ML-r2SCAN+rVV10 predicts that TiW(110) (Fd-3m) [bcc (110)] grown on Y6WO12(10-11) (R-3) (remark: this method failed a lab check) has a work per unit area to separate the interface into two free surfaces of 2.30 J/m².
ML-r²SCAN predicts that rhombohedral Tb17B36Sb in R-3m, No. 166 has an elastic shear modulus of 133 GPa.
ML-r²SCAN gives a (0 2 1) slab of orthorhombic La3RhSb in Pnma, No. 62 a r2SCAN-calculated hydrogen adsorption energy ΔE_H of -1.00 eV.
ML-r2SCAN+rVV10 gives orthorhombic Na2Pd3O4 in Immm, No. 71 a formation energy from the elements of -0.99 eV per atom.
ML-r2SCAN+U, with HSE06's ε∞ predicts that trigonal Ca4Nb2O9 in P-3c1, No. 165 has an ε(0) of 14.1.
ML-r²SCAN predicts that trigonal Y7Mn7Al14GeIr6 in P3m1, No. 156 has a bulk modulus of 110 GPa.
ML-r²SCAN gives the (101) surface of CoNb2O3 in P4/mmm a r2SCAN-calculated hydrogen adsorption energy ΔE_H of -0.83 eV.
ML-r²SCAN gives Cs2UF6 in P-3m1 a formation energy from the elements of -3.64 eV per atom.
an ML model of a dielectric-dependent hybrid+SOC gives a β-Al0.75Ga1.25O3/β-Al1.25Ga0.75O3 heterostructure, pseudomorphic on β-Al1.5In0.5O3(−201) (remark: this method failed a lab check) a ΔE_v (first layer relative to the second layer) of 0.17 eV.
ML-r2SCAN+rVV10 predicts that monolayer SnO on Cr(100) has an unrelaxed W_sep of 2.53 J/m².
an ML model of a dielectric-dependent hybrid+SOC gives a CaSn0.5Ge0.5O3/Ca0.5Pb0.5SnO3 heterostructure, pseudomorphic on LaScO3(001) (remark: this method failed a lab check) a ΔE_v (first layer relative to the second layer) of -1.10 eV.
ML-r²SCAN predicts that tetragonal Li5Gd4Si4O16F in I-4, No. 82 (remark: without LO-TO splitting) has a highest optical phonon frequency at Γ of 968 cm-1.